Within ML-r²SCAN+rVV10, 1L-ZrSe3/Ti2CCl2 is found to have a rigid work of separation of 0.29 J m⁻².
1L-PtSe2/VN(100) was studied in ML-r²SCAN+rVV10, where its rigid work of separation equals 0.81 J m⁻².
Within ML-r²SCAN+rVV10, 1L-MoSi2N4/Re(0001) is found to have a rigid work of separation of 0.48 J m⁻².
Within ML-r²SCAN+rVV10, 1L-Bi2Se3/NbC(100) is found to have a rigid work of separation of 0.66 J m⁻².
1L-PtTe2/PtTe was studied in ML-r²SCAN+rVV10, where its rigid work of separation equals 0.45 J m⁻².
Within ML-r²SCAN+rVV10, 1L-WSe2/WSi2(110) is found to have a rigid work of separation of 0.67 J m⁻².
1L-h-BN/VSe2 was studied in ML-r²SCAN+rVV10, where its rigid work of separation equals 0.28 J m⁻².
1L-phosphorene/Cr(110) was studied in ML-r²SCAN+rVV10, where its rigid work of separation equals 5.05 J m⁻².
monolayer α-In2Se3 (octahedral In down) on PtTe2 was studied in ML-r²SCAN+rVV10, where its rigid work of separation equals 0.35 J m⁻².
monolayer SnS2 on WSi2(110) was studied in ML-r²SCAN+rVV10, where its rigid work of separation equals 3.17 J m⁻².
1L-HfSe2/TaN(110) was studied in ML-r²SCAN+rVV10, where its rigid work of separation equals 1.58 J m⁻².
monolayer MoSi2N4 on Ti2CCl2 was studied in ML-r²SCAN+rVV10, where its rigid work of separation equals 0.29 J m⁻².